Values estimated by a neural network for real and hypothetical materials (not simulated directly):

CeCuAsH (P-3m1, No. 164) | ML-DFT-r2SCAN | bulk modulus 86 GPa
amorphous Zr-Nb (48 at.% Nb, balance Zr) | ML-DFT-r2SCAN (remark: a learned potential made the glass) | density ρ 7.3 g/cm³
CaYCuGa (F-43m, No. 216) | ML-DFT-r2SCAN | predicted band gap 0.0 eV
Bi2ZnZrO6 (R3), Sn on Bi's site, in the growth that favours it most | ML-r2SCAN with HSE06 band edges (remark: further charges may be stable) | formation energy (EF = Eg/2) 1.2 eV
Al(001)/zabuyelite-type Li2CO3(001) interface | ML-r2SCAN+rVV10 (remark: this method failed a lab check) | work of interfacial separation per unit area 0.3 J/m2
ordered Hf6TaZn1.5Cd1.5N5 (P-3m1, No. 164) | ML-DFT-HSE06 | predicted band gap 0.0 eV
Ca3NiSi2O8 (010) (P21/c, No. 14) | ML-DFT-r2SCAN | γ_surf 1.1 J/m2
TiVO3 (R-3), Ti migration by the vacancy mechanism, charge: 1, path: the easiest | ML-HSE06 on a learned potential's paths | migration barrier Em 1.9 eV